{"formula": "amorphous La-Ti-Si-O (cation ratio La:Ti:Si = 52:26:22)", "xc": "ML-r²SCAN", "remark": "a learned potential made the glass", "estimated gap with tail states [eV]": 3.68}
{"formula": "CaRhGe", "sg": "P4/nmm", "xc": "ML-r²SCAN", "estimated band gap [eV]": 0.00}
{"formula": "monoclinic Hg3LuO6Sc2", "sg": "C2/m, no. 12", "xc": "ML-r²SCAN", "bulk modulus [GPa]": 113}
{"formula": "monolayer HfS2 on HfSiS", "xc": "ML-r2SCAN+rVV10 with HSE06 band edges", "remark": "this method failed a lab check", "electron barrier [eV]": 0.25}
{"formula": "orthorhombic gadolinium indate", "case": "K-for-Gd substitution (K_Gd)", "xc": "ML-DD-RSH-CAM", "remark": "further charges may be stable", "transition level above valence band (+1/0) [eV]": 1.22}
{"formula": "a-Y0.7Nb0.3O1.8 on top of InGaAs2", "xc": "ML-r2SCAN with hybrid band edges", "remark": "a learned potential made the glass; this method failed a lab check", "electron barrier [eV]": 2.26}
{"formula": "Hg0.1875Zn0.8125S0.9375Se0.0625/Ge heterojunction, pseudomorphic on ZnSe(001)", "xc": "ML-HSE06 + SOC", "remark": "this method failed a lab check", "hole barrier from the first layer into the second [eV]": -1.67}
{"formula": "orthorhombic Pd3SSi", "sg": "Cmcm, no. 63", "xc": "ML-r2SCAN+rVV10", "energy of formation [eV per atom]": -0.47}
{"formula": "monoclinic AgHfO6Te", "sg": "C2/c, no. 15", "case": "calculated at 300 K", "xc": "ML-r²SCAN", "isotopically pure lattice thermal conductivity [W/(m K)]": 5.0}
{"formula": "cubic Lu2O3(100)/cubic Si(111) interface, coincidence cell 2", "xc": "ML-r2SCAN+rVV10 with HSE06 band edges", "valence offset (film less substrate) [eV]": -2.99}
{"formula": "ML GaTe contacted by Tl(0001)", "xc": "ML-r2SCAN+rVV10", "unrelaxed work of separation [J/m²]": 0.37}
{"formula": "a-HfO2/crystalline Hf3AlC4 interface, with 7 O/nm² at the interface", "xc": "ML-r²SCAN", "remark": "a learned potential made the glass; this method failed a lab check", "effective work function [eV]": 3.91}
{"formula": "Mn3V2GeO7", "sg": "C2/m", "xc": "ML-PBEsol+U", "remark": "without LO-TO splitting", "top optical phonon [cm⁻¹]": 620}
{"formula": "cubic CaS2Zn", "sg": "F-43m, no. 216", "xc": "ML-HSE06", "energy of formation [eV per atom]": -1.36}
{"formula": "orthorhombic S4SiTi", "sg": "Pmn21, no. 31", "case": "neutral missing S atom (V_S), sulfur chemical potential at its upper limit", "xc": "ML-r²SCAN", "defect formation energy [eV]": 1.38}
{"formula": "amorphous Ta/Hf-doped Y2O3 (6 cation % Ta and 4 cation % Hf)", "xc": "ML-r2SCAN+rVV10", "remark": "a learned potential made the glass", "Young's modulus [GPa]": 115}
{"formula": "AlAs1−xPx (x = 0.625)/AlAs1−xSbx (x = 0.3125) heterojunction, pseudomorphic on GaP0.4375Sb0.5625(110)", "xc": "ML-HSE06 + SOC", "remark": "this method failed a lab check", "hole barrier from the first layer into the second [eV]": -0.51}
{"formula": "γ′-Cu3Al(001)/tetragonal Bi2OS2(001) contact", "xc": "ML-r2SCAN+rVV10 with HSE06 band edges", "remark": "this method failed a lab check", "electron barrier [eV]": -0.39}
{"formula": "Ti5Fe2GeC5", "sg": "P4/mmm", "xc": "ML-r²SCAN", "shear modulus [GPa]": 147}
{"formula": "Al2TeS2", "sg": "I41md", "xc": "ML-r²SCAN", "electronic permittivity by r2SCAN": 5.06}
{"formula": "monoclinic Ca2Ge3O8", "sg": "C2/m, no. 12", "xc": "ML-r2SCAN, quasi-harmonic to first order", "mean linear thermal expansion at 300 K by r2SCAN [10⁻⁶/K]": 7.8}
{"formula": "amorphous germanium-tellurium-selenium (12 at.% Ge, 6 at.% Te and 82 at.% Se)", "xc": "ML-r2SCAN+rVV10", "remark": "a learned potential made the glass", "Young's modulus [GPa]": 12.8}
{"formula": "K2LiIn2Ag4AuF18", "sg": "P-1", "xc": "ML-r²SCAN", "hole mass [m_e]": 13.2}
{"formula": "triclinic In3MoP5", "sg": "P-1, no. 2", "xc": "ML-r²SCAN", "energy of formation [eV per atom]": -0.19}